Cd(0001) bonded to Si-terminated CoSi(111) (FeSi type)
functional: ML-r2SCAN+rVV10
remark: this method failed a lab check
work of interfacial separation per unit area: 1.79 J/m2

Ir(001) bonded to W<sub>2</sub>B(101) (CuAl2 type)
functional: ML-r2SCAN+rVV10
remark: this method failed a lab check
work of interfacial separation per unit area: 6.01 J/m2

Al(111) bonded to MoSi<sub>2</sub>(001) (molybdenum disilicide type)
functional: ML-r2SCAN+rVV10
remark: this method failed a lab check
work of interfacial separation per unit area: 2.42 J/m2

Ce(001) on Nb2O5(111) (B-type pentoxide structure)
functional: ML-r2SCAN+rVV10
remark: this method failed a lab check
work of interfacial separation per unit area: 2.57 J/m2